Estimates from a network trained on simulations for real and hypothetical materials.

formula, symmetry, case, theory, depth of the defect's deepest level from the nearer band edge [eV]
hexagonal tungsten(IV) sulfide, "P6₃/mmc, hexagonal", Ta_W, "ML-r²SCAN+rVV10, against HSE06's band edges", 0.196